Surrogate-model predictions

crystal & functional & remark & work of separation [J/m²] \\
\hline
Pmmn Cu3Al(100) on P63/mmc Na3Sb(10-10) & ML-estimated r2SCAN+rVV10 & this method failed a lab check: work of separation & 0.85 \\
TaSi2(10-10) on top of V(100) & ML-estimated r2SCAN+rVV10 & - & 4.59 \\
LaZn(110) on top of Ti5Si3(10-10) & ML-estimated r2SCAN+rVV10 & - & 2.85 \\
YScO3(100) on top of Ga2Se3(010) & ML-estimated r2SCAN+rVV10 & - & 1.12 \\
NdCd(111) on top of LaMg(111) & ML-estimated r2SCAN+rVV10 & - & 2.23 \\
NbGe2(0001) on top of ScPt3(111) & ML-estimated r2SCAN+rVV10 & - & 3.79 \\
YAg(110) on top of Ni3S2(01-12) & ML-estimated r2SCAN+rVV10 & - & 3.15 \\
I41md NbP(103) on R-3m PtCoO2(01-12) & ML-estimated r2SCAN+rVV10 & - & 1.95 \\